Estimates, from a fitted model

For each compound: ML-estimated band gap [eV]; ML-estimated Debye temperature [kelvin]; ML-estimated shear modulus μ [GPa]
AgPSe3 [Immm]: 1.84 145 9.2
Rb6Ti3SiW3O20: 3.13 341 40.2
Rb0.05K0.95NdS2: 3.64 280 26.4
B4S9Y2: 2.82 376 30.8
scandium gallium oxide Sc3GaO6: 5.71 642 86
DyKTe3Cd [Cmcm]: 1.77 152 13.2
Li12RbGe4B3O19: 5.71 557 43.5
lanthanum cerium molybdenum oxide La0.3Ce2.7MoO7: 1.93 380 53
Ag6BrPSe5: 1.51 147 10.9
Ba2SrTl2Cu2O8: 1.26 321 47.2
LaKGeSe4: 2.46 177 12.4
NaCd4P0.9As2.1: 0.59 203 20.0
C2H6Mg: 5.60 459 13.3
Cs3Ba3.25Sr0.75C3O9F5: 5.91 247 18.2
potassium europium niobium sulfide KEuNbS4: 1.58 212 15.2
Lu2NiMn0.9Ca0.1O6: 1.65 421 85
europium thallium iodide EuTl4I6: 2.25 100 7.6
MgLaPO: 2.11 405 49.9
rubidium holmium thulium oxide Rb3Ho4Tm3O12: 5.12 351 57
Ba2Gd4Sc6Fe3O20: 2.54 457 72
NdGaP2O6: 5.33 401 37.2
Cs4P3Pd3S12: 1.98 148 6.4
CaTa4Sn3S14: 1.21 246 26.7
Cs5Na6Bi11O22: 2.72 183 14.8
NaGe2BiO6: 3.47 344 34.7
Cs2RbBiCl6: 3.34 143 7.7
KP2O5: 7.05 342 17.3
GeZnSb2 [I-42d]: 0.53 259 28.5
Li9N0.7S3.3 [Pm-3m]: 3.28 585 35.6
P4O4N2Se4Cl3: 2.93 185 7.5
yttrium hafnium nitride YHf6N9: 1.82 476 136
La2Ni0.6Zn0.4IrO6: 0.50 337 46.8